At the ML-r²SCAN level, the neutral point defect V_{Pd} in ZrPdAs [Pnma] (Pd-rich growth conditions) shows an E_form of 0.91 eV.

According to ML-r²SCAN, the neutral point defect V_{Ga} in Ni13Ge2Ga4Te [P4/m] (Ga-rich growth conditions) has an E_form of 2.06 eV.

At the ML-r²SCAN level, the neutral point defect V_{C} in La2(CN2)3 [R-3c] (C-rich growth conditions) shows an E_form of 2.98 eV.

At the ML-r²SCAN level, a neutral La vacancy in LaNi6As4 [P-6m2] (La-rich) shows an E_form of 3.05 eV.